crystal  space group  functional  wavenumber of the most intense infrared band [cm-1]
rhombohedral B1 Co1 Te3  R-3c  ML-r2SCAN+U  598
monoclinic N2 O1 S2  C2/m  ML-r2SCAN+rVV10 and r2SCAN  417
CTa(PO4)3  R3c  ML-r2SCAN meta-GGA  1164
orthorhombic As1 Be1 P1 Si1  I2$_{1}$2$_{1}$2$_{1}$  ML-r2SCAN meta-GGA  544
triclinic Ga4 Hg2 Se3 Si1 Te6  P1  ML-r2SCAN+rVV10 and r2SCAN  338
CuAl2O4  Fd-3m  ML-r2SCAN meta-GGA  506
orthorhombic scandium tantalate  Pnc2  ML-r2SCAN and HSE06  430
AcBiCu2O2S2  P4mm  ML-r2SCAN meta-GGA  266
monoclinic B1 K3 S3  P2$_{1}$/m  ML-r2SCAN meta-GGA  827
triclinic Gd1 Rb1 S4 Si1  P-1  ML-r2SCAN+rVV10 and HSE06  493
cubic Ge1 Ir1 Te1  P2$_{1}$3  ML-r2SCAN meta-GGA  191
MgMnO3  R-3  ML-PBEsol+U  510
C2H4CuN8O2  P1  ML-r2SCAN meta-GGA  3086
trigonal magnesium vanadium oxide Mg$_{5}$V$_{4}$O$_{15}$  P-3c1  ML-r2SCAN meta-GGA  717
monoclinic scandium aluminum vanadium oxide Sc$_{2}$AlVO$_{6}$  P2$_{1}$/c  ML-r2SCAN+U and HSE06  451
cubic magnesium mercury telluride MgHg$_{7}$Te$_{8}$  F-43m  ML-r2SCAN+rVV10 and r2SCAN  211